Machine-learning estimates, not calculations

surrogate r2SCAN+rVV10 predicts that rhombohedral Bi (0001) on top of face-centered cubic Pt (110) has a work per unit area to separate the interface into two free surfaces of 2.63 J/m².